Estimates from a network trained on simulations for materials that may not exist (not simulated directly):

With ML-hybrid DFT (HSE06), we obtain for Co_i in Cs2Co3S4 (Ibam) (remark: further charges may be stable) an acceptor ionization energy (−/0) of 2.41 eV. With ML-r2SCAN+U, we obtain for ZnPTe4·H2Te (C2/c) a conduction-band effective mass of 0.58 mₑ. With ML-DFT (r2SCAN), we obtain for LiRu2Rh2 (Immm) a modulus of rigidity of 99 GPa. Calculations on the AlSb1−xPx (x = 0.75)–AlAs1−xSbx (x = 0.75) heterointerface (substrate: In0.875Ga0.125As0.8125P0.1875(001)) with ML-HSE06 + spin-orbit coupling (remark: this method failed a lab check) yield a barrier height for holes going from the first layer to the second layer of -0.33 eV. Calculations on the Si1−xGex (x = 0.03125)–InxGa1−xAs (x = 0.25) heterointerface (substrate: Ge(110)) with ML-HSE06 + spin-orbit coupling (remark: this method failed a lab check) yield a barrier height for electrons going from the first layer to the second layer of 0.19 eV. With ML-DFT (r2SCAN), we obtain for Fe on ZnS(110) an interfacial energy σ of 3.50 J/m². Calculations on CuZn(110) on top of TiO2-terminated BaTiO3(001) (cubic perovskite type) with ML-r2SCAN+rVV10 (remark: this method failed a lab check) yield a work of separation of 1.09 J/m². Calculations on Sc12Pt6Bi (Im-3) with ML-DFT (r2SCAN) yield an intraband plasma frequency of 1.52 eV. Calculations on Ba_P in MgP2 (P43212) (in the growth that favours it most) with ML-r2SCAN with HSE06 band edges (remark: further charges may be stable) yield a ΔHf (EF = E_VBM + Eg/2) of 3.27 eV. Calculations on a V6Mo5Ni(116) slab (Immm) with ML-DFT (r2SCAN) yield a surface formation energy of 3.01 J/m². Calculations on a two-layer GeSe2 slab with ML-r2SCAN+rVV10 (remark: this method failed a lab check) yield a work of separation of 0.262 J/m². Calculations on amorphous As31Ge14Se55 with ML-r2SCAN with HSE06's shift (remark: a learned potential made the glass; this method failed a lab check) yield a predicted optical gap E_opt from Tauc extrapolation of 1.55 eV. With an ML model of a dielectric-dependent hybrid + spin-orbit coupling, we obtain for La0.5Y0.5Sc0.25In0.75O3/LaAlO3 on CaTiO3(001) (remark: this method failed a lab check) a barrier height for electrons going from the first layer to the second layer of -0.14 eV. Calculations on the BaTiO3–LaAlxSc1−xO3 (x = 0.25) heterointerface (substrate: KTaO3(001)) with an ML model of a dielectric-dependent hybrid + spin-orbit coupling (remark: this method failed a lab check) yield a barrier height for electrons going from the first layer to the second layer of 2.90 eV. Calculations on a FMnSb2(001) slab (P4/nmm) with ML-DFT (r2SCAN) yield a work function of 4.69 eV. With ML-DFT (r2SCAN), we obtain for Cd2FeB3Pt3O14 (Cc) a bulk modulus K of 194 GPa. With ML-r2SCAN+rVV10, we obtain for amorphous Si0.39Hf0.27Ti0.26P0.08O2.04 (remark: a learned potential made the glass) a material density of 4.38 g cm⁻³. With ML-r2SCAN+U, we obtain for TlPbF6 (P-1) a predicted VBM–CBM gap of 1.29 eV. Calculations on a Sc2Bi35AsSe8(0001) slab (P312) with ML-r2SCAN+rVV10 yield a work function of 4.58 eV. Calculations on amorphous Al0.82Ge0.1Ta0.08Ox with ML-r2SCAN+rVV10 (remark: a learned potential made the glass) yield a material density of 3.96 g cm⁻³. Calculations on Co3Hf4 (C2/m) with ML-DFT (r2SCAN) yield an intraband plasma frequency of 2.53 eV. Calculations on Ti5NbAl4 (P4/mmm) with ML-DFT (r2SCAN) yield an intraband plasma frequency of 2.87 eV. Calculations on Eu_Ca in CaMgGe2O6 (C2/c) with ML-hybrid DFT (HSE06) (remark: further charges may be stable) yield a (0/+) level relative to the valence band maximum of 3.32 eV. With ML-DFT (r2SCAN), we obtain for the amorphous ZrO2/V3Hf interface (remark: a learned potential made the glass) an unrelaxed W_sep of 4.22 J/m². Calculations on the (111) surface of BaRh2Si2 (Fddd) with ML-DFT (r2SCAN) yield a work function of 2.63 eV. Calculations on the (102) surface of CoSiGe (Pnma) with ML-DFT (r2SCAN) yield a surface formation energy of 1.33 J/m². Calculations on amorphous Se0.34As0.31Te0.27Si0.08 with ML-DFT (r2SCAN) (remark: a learned potential made the glass) yield a zero-frequency dielectric constant of 13.6. With ML-r2SCAN with HSE06 band edges, we obtain for Ti5Te4 deposited on c-BN(110) (remark: this method failed a lab check) an n-type SBH of 2.68 eV. Calculations on Cs2UO2Cl4 (cesium uranyl chloride) (P21/c) (at 300 K) with ML-r2SCAN+rVV10 yield an isotopically pure lattice thermal conductivity of 0.39 W m-1 K-1. Calculations on N4Ni (C2/m) with ML-DFT (r2SCAN) yield an intraband plasma frequency of 1.96 eV. With ML-hybrid DFT (HSE06), we obtain for orthorhombic perovskite GdCoO3 an optical dielectric constant of 5.86. With ML-DFT (r2SCAN), we obtain for neutral V_Pd in Er5Pd2Au (Pnma) (Pd-rich) a ΔEf of 2.70 eV.